Values estimated by a neural network for known or invented materials (not first-principles results)

## CuSnNiTeO6 [Ibca, No. 73]
ML-DFT-HSE06 results
estimated band gap: 2.35 eV

## Zn3Cd3P4O16 [R-3m]
ML-DFT-HSE06 results
estimated band gap: 4.51 eV

## KTlFe2Br8 [C2/m]
ML-DFT-HSE06 results
estimated band gap: 2.88 eV

## La2TiS5 [Pnma]
ML-DD-r2SCANH with spin-orbit coupling results
estimated band gap: 1.78 eV

## K2NaPaTe2Se2 [Pmc2_1, No. 26]
ML-DFT-HSE06 results
estimated band gap: 1.58 eV

## strontium tin oxide Sr4SnO6 [R-3c, No. 167]
ML-DFT-HSE06 results
estimated band gap: 4.67 eV

## barium niobium nitride BaNbN2 [Cmce, No. 64]
ML-DFT-HSE06 results
estimated band gap: 0.00 eV

## strontium cobalt nickel oxide SrCoNiO6 [Pmmn, No. 59]
ML-DFT-HSE06 results
estimated band gap: 2.06 eV

## RbAlF4 [P-62m]
ML-GW (G₀W₀@r2SCAN) results
estimated band gap: 11.26 eV

## cesium mercury aluminum selenide CsHgAlSe3 [P2_1/c, No. 14]
ML-DFT-HSE06 results
estimated band gap: 2.76 eV

## strontium sulfide Sr5S8 [Ama2, No. 40]
ML-DFT-HSE06 results
estimated band gap: 2.62 eV

## C8H13I2BrO [P2_1, No. 4]
ML-DFT-HSE06 results
estimated band gap: 3.70 eV

## sodium gold antimonide Na3AuSb2 [R-3c, No. 167]
ML-GW (G₀W₀@r2SCAN) results
estimated band gap: 1.12 eV

## PdGeSeO6 [P312]
ML-DFT-HSE06 results
estimated band gap: 3.18 eV

## CaPr2SiTe4Se3 [Cc]
ML-DFT-HSE06 results
remark: 4f levels left out
estimated band gap: 1.53 eV

## rhodium hafnium germanide Rh2HfGe [Fm-3m, No. 225]
ML-DFT-HSE06 results
estimated band gap: 0.00 eV

## Sc3BSe6 [I-43m, No. 217]
ML-DFT-HSE06 results
estimated band gap: 1.49 eV

## C15H17NO3 [P2_1, No. 4]
ML-G0W0 with spin-orbit coupling results
estimated band gap: 5.95 eV

## C14H12N2O2 [P213]
ML-DFT-HSE06 results
estimated band gap: 4.09 eV

## Sr3Zr2O5S2 [Cmc2_1, No. 36]
ML-DFT-HSE06 results
estimated band gap: 3.82 eV

## GaAl2P3 [P3m1]
ML-DD-r2SCANH with spin-orbit coupling results
estimated band gap: 2.44 eV

## titanium molybdenum tungsten oxide Ti4MoWO12 [Pnma, No. 62]
ML-DD-r2SCANH with spin-orbit coupling results
estimated band gap: 0.86 eV

## Sr3Cr(BO3)3 [R-3, No. 148]
ML-DFT-HSE06 results
estimated band gap: 5.13 eV

## potassium magnesium chloride K2MgCl4 [Cmmm, No. 65]
ML-DFT-HSE06 results
estimated band gap: 6.35 eV